Within ML-r²SCAN, rhombohedral Ca2Ti7O16 in #148 is found to have a mean linear CTE at 300 K of 9.3 ppm/°C.
the P63/mmc MoS2 (0001)/P4/mmm CuAu (001) interface, lattice match 2 was studied in ML-r²SCAN+rVV10 (remark: this method failed a lab check), where its work per unit area to separate the interface into two free surfaces equals 1.34 J/m^2.
Within ML-r²SCAN+rVV10, P42/mnm TaO2(100) on P3221 SiO2(10-10) (remark: this method failed a lab check) is found to have a work per unit area to separate the interface into two free surfaces of 3.23 J/m^2.
glassy AlNbGaOx (Al:Nb:Ga = 56:35:9) was studied in ML-r²SCAN (remark: a learned potential made the glass), where its static relative permittivity equals 13.2.